ML estimates (not calculations)

Formula & Symmetry & Case & Functional & Result \\
\hline
Sr2Ag3US6 & C2/m & (31-2) slab & an ML model of the study of adsorption in HSE06 (starting from r2SCAN's structures) & E_ads of OH (HSE06) 0.44 eV \\
La4Ti2Ni2As5 & P-4m2 & (112) slab & ML-r²SCAN & E_ad of O using r²SCAN -2.82 eV \\